Estimated by a model fitted to DFT

crystal, space group, system, method, binding energy (positive if they attract) (C_Se(-1) + v_W(-1) → C_Se–v_W(-2)) [eV]
2H-WSe2, "P63/mmc, No. 194", C_Se–V_W center, ML-predicted HSE, 0.33